A fitted model's guesses for known or invented materials:

At the ML-r2SCAN on a learned potential's paths level, Pd hopping between interstitial positions in Pd2CaGe (Pnma, orthorhombic) (path: the easiest) shows a migration energy barrier of 0.33 eV.
According to ML-r²SCAN, a-HfO2 covered by Ti3Sn (remark: a learned potential made the glass) has an unrelaxed W_ad of 2.63 J/m².
At the ML-r²SCAN level, InAs(110) covered by HfRu shows an areal energy density of the interface of 0.84 J/m².
According to ML-r2SCAN+rVV10, amorphous Zr86Si9Y5 oxynitride with 20% N (remark: a learned potential made the glass) has an energy of formation ΔE_f of -3.19 eV atom⁻¹.
According to ML-BEEF-vdW, on RPBE's structures, a (01-18) slab of Al2Fe4HfSi (R-3m, rhombohedral) has an OH adsorption energy (BEEF-vdW) of -1.34 eV.
At the ML-r2SCAN+rVV10 level, C12H16O2 (P2_1/c, monoclinic) shows a m_h* of 6.6 m₀.
According to ML-r²SCAN, amorphous Si83La13Nb4 oxide (remark: a learned potential made the glass) has a per-atom formation energy of -3.02 eV atom⁻¹.
At the ML-r2SCAN+rVV10 with HSE06 band edges level, the point defect F_i in Sb2S3 (Pnma, orthorhombic) (under the most favorable growth conditions for the defect) (remark: further charges may be stable) shows a formation energy with the Fermi level at midgap of 0.68 eV.
At the ML-HSE06+SOC level, In0.125Al0.875As0.25Sb0.75/GaSb0.875As0.125, (001) orientation, at the in-plane lattice constant of InP (remark: this method failed a lab check) shows a hole barrier from In0.125Al0.875As0.25Sb0.75 into GaAs0.125Sb0.875 of -0.46 eV.
At the ML-HSE level, Au3RhPtPd3Mn (Cm, monoclinic) shows an estimated bandgap energy of 0.00 eV.
At the ML-r2SCAN+rVV10 level, Fm-3m SrF2(110) on Fd-3m Si(111) (remark: this method failed a lab check) shows a W_sep of 0.83 J/m².
According to ML-r²SCAN, amorphous SiO2–SrO–TiO2 (52 mol% SiO2, 30 mol% SrO, 18 mol% TiO2) (remark: a learned potential made the glass) has an estimated bandgap with tail states of 3.37 eV.
At the ML-r²SCAN level, CaGe3 (Cmcm, orthorhombic) shows a compression modulus of 57 GPa.
According to ML-r²SCAN, V4Mg7La3 (P3m1, trigonal) has an elastic shear modulus of 21.5 GPa.
At the ML-r²SCAN level, amorphous Sn57Si33Zn10 oxide (remark: a learned potential made the glass) shows a total dielectric constant (electronic + ionic) of 10.4.
At the ML-r2SCAN+rVV10 level, amorphous CaO–HfO2 (99 mol% CaO, 1 mol% HfO2) (remark: a learned potential made the glass) shows an energy of formation ΔE_f of -2.92 eV atom⁻¹.